Estimated by a model fitted to DFT

## AlN, diffusion of interstitial Se, q = 0
surrogate r2SCAN results
migration barrier: 1.3 eV

## monoclinic HfO2 [P21/c, no. 14], defect pair of Y on the Hf site and an interstitial Co atom (Y_Hf–Co_i)
ML-predicted HSE06 results
remark: shallow levels aren't counted
(0/-) thermodynamic transition level above the valence band edge: 4.3 eV